Machine-learning estimates for real and hypothetical materials (not first-principles results):

According to ML-r²SCAN+rVV10, the Ge2Se5(1 0 0) surface (C2/m, No. 12) has an ionization energy of 5.67 eV.
At the ML-r²SCAN+rVV10 level, the (010) surface of BaSnWO6 (Pmc21) shows an ionization energy of 6.26 eV.
At the ML-r2SCAN level, the (010) surface of AgBeInTe3 (Cm) shows an ionization energy of 5.27 eV.
According to ML-r2SCAN, the Bi6O8Te(0001) surface (R-3, No. 148) has an ionization energy of 4.88 eV.
At the ML-r2SCAN level, the LaZn2AsN4(0001) surface (P3_121, No. 152) shows an ionization energy of 4.06 eV.
At the ML-r2SCAN level, the ScBiS3(0 0 1) surface (P2_1/m, No. 11) shows an ionization energy of 6.25 eV.
According to ML-r2SCAN, the La2PH3(2 0 -1) surface (C2/m, No. 12) has an ionization energy of 4.28 eV.
According to ML-r²SCAN+rVV10, the (010) surface of Na2Cu2SnTe4 (Fmm2) has an ionization energy of 4.14 eV.
According to ML-r2SCAN, the (100) surface of LiCa2YHf3ZrO12 (P41) has an ionization energy of 5.17 eV.
According to ML-r2SCAN, the Ba4Ta2O9(10-11) surface (P-62m, No. 189) has an ionization energy of 4.16 eV.
According to ML-r²SCAN+rVV10, the CuSnVS4(1 0 0) surface (Imma, No. 74) has an ionization energy of 5.38 eV.
According to ML-r²SCAN+rVV10, the PbReO3F3(11-20) surface (R3, No. 146) has an ionization energy of 8.25 eV.